{"compound": "Ba₂La₃Se₆", "space_group": "C2/m", "method": "ML-r2SCAN+rVV10", "estimated energy band gap [eV]": 0.00}
{"compound": "Cu₂MgO₄", "space_group": "I4₁/a", "method": "ML-r2SCAN+U", "estimated energy band gap [eV]": 0.99}
{"compound": "IrMn₆Ru", "space_group": "P4/m", "method": "ML-r2SCAN", "estimated energy band gap [eV]": 0.00}
{"compound": "LaRuSn", "space_group": "Pnma", "method": "ML-r2SCAN", "estimated energy band gap [eV]": 0.00}
{"compound": "BiF₆NS", "space_group": "R3", "method": "ML-r2SCAN+rVV10", "estimated energy band gap [eV]": 4.16}
{"compound": "Na5B3(PO4)4", "space_group": "C2/c", "method": "ML-r2SCAN+U", "estimated energy band gap [eV]": 6.09}
{"compound": "Al₄BeN₈ZnZr₂", "space_group": "R3", "method": "ML-r2SCAN", "estimated energy band gap [eV]": 3.15}
{"compound": "Hg₃Se₄TeZn₂", "space_group": "Imm2", "method": "ML-r2SCAN+rVV10", "estimated energy band gap [eV]": 0.00}
{"compound": "As₂B₇K₁₈Sb₉", "space_group": "P-1", "method": "ML-r2SCAN+rVV10", "estimated energy band gap [eV]": 1.49}
{"compound": "AsSe₆Y₃", "space_group": "Cmc2₁", "method": "ML-r2SCAN+rVV10", "estimated energy band gap [eV]": 1.30}
{"compound": "BaO₆PaScSr", "space_group": "F-43m", "method": "ML-r2SCAN", "estimated energy band gap [eV]": 3.72}
{"compound": "FIrSe", "space_group": "R-3", "method": "ML-r2SCAN+rVV10", "estimated energy band gap [eV]": 1.22}
{"compound": "PuZn3As3", "space_group": "R-3", "method": "ML-r2SCAN", "estimated energy band gap [eV]": 0.15}
{"compound": "PdPt₁₄Zn", "space_group": "Amm2", "method": "ML-r2SCAN", "estimated energy band gap [eV]": 0.00}
{"compound": "Zr2AgMn3", "space_group": "Fmmm", "method": "ML-r2SCAN", "estimated energy band gap [eV]": 0.00}
{"compound": "BF₁₅GeLu₂S", "space_group": "Cmce", "method": "ML-r2SCAN", "estimated energy band gap [eV]": 3.98}